The numbers that follow are not calculations or measurements: all are machine-learned estimates of what the specified method would give. Some random noise has been added.

Question: For the niobium digermanide/silicon(111) heterointerface hosting Zn at an interstitial site (remark: an idealized interface), what is the segregation energy per dopant atom in surrogate DFT (r2SCAN)? Answer: -2.4 eV.
For a single Ta interstitial sitting between the scandium monogermanide film and the germanium(001) surface (remark: an idealized interface), we find the surrogate DFT (r2SCAN) segregation energy to be -2.1 eV.
This section concerns an extra Ag atom between lattice sites placed at the Y5Ge3-on-silicon(001) interface (remark: an idealized interface), whose solute segregation energy (energy with the dopant at its preferred interface site less that with it in the semiconductor) in surrogate DFT (r2SCAN) is -3.65 eV.
Within surrogate DFT (r2SCAN), the best-site segregation energy for an interstitial Na atom at the interface of Si3Ge(001) with an overlayer of hafnium oxide (remark: an idealized interface; a learned potential made the glass) comes to -3.27 eV.
The surrogate DFT (r2SCAN) result for the interfacial segregation energy of Ga substituting for Si at the silicon(111) face beneath a layer of TiCr2 (relaxed from COD 1525361) (remark: an idealized interface) is about -0.9 eV.
We report the surrogate DFT (r2SCAN) bulk-to-interface transfer energy (dopant energy at the best interface site minus that in the semiconductor) for the HfW2/germanium(001) heterointerface hosting substitutional Be on the Ge site (remark: an idealized interface) as -1.43 eV.
Surrogate DFT (r2SCAN) | the In_Ge substitutional defect located at the germanium(110)/gold boundary (remark: an idealized interface) | solute segregation energy (energy with the dopant at its preferred interface site less that with it in the semiconductor) | about -1.08 eV
Method: surrogate DFT (r2SCAN); property: interface segregation energy (referenced to the dopant inside the semiconductor, negative if the best interface site attracts it); structure: the calcium monosilicide/germanium(001) heterointerface hosting a single Be atom replacing Ge (remark: an idealized interface); value: -0.9 eV.
For Sn on a host lattice site at the interface of silicon(001) with an overlayer of Al2Hf2O7 (remark: an idealized interface; a learned potential made the glass), the interfacial segregation energy expected from surrogate DFT (r2SCAN) is -0.3 eV.
Surrogate DFT (r2SCAN) predicts the bulk-to-interface transfer energy (dopant energy at the best interface site minus that in the semiconductor) for C at an interstitial site at the interface of silicon(110) with an overlayer of La2Ni3 (remark: an idealized interface) to be -2.7 eV.
For a system consisting of a substitutional Be atom in the interfacial region of tungsten diboride (relaxed from COD 1510852)/silicon(111) (remark: an idealized interface), the surrogate DFT (r2SCAN) segregation energy (minimum dopant energy over interface sites minus its energy within the semiconductor) is -2.3 eV.
The solute segregation energy (energy with the dopant at its preferred interface site less that with it in the semiconductor) that surrogate DFT (r2SCAN) assigns to N occupying one Si site at the junction of gadolinium monosilicide and SiGe(001) (remark: an idealized interface) is about -5.6 eV.
Method: surrogate DFT (r2SCAN); property: segregation energy (negative when the best interface site is more stable than a site inside the semiconductor); structure: Cl at an interstitial site at the germanium(111) face beneath a layer of Ca5Si3 (remark: an idealized interface); value: -6.4 eV.
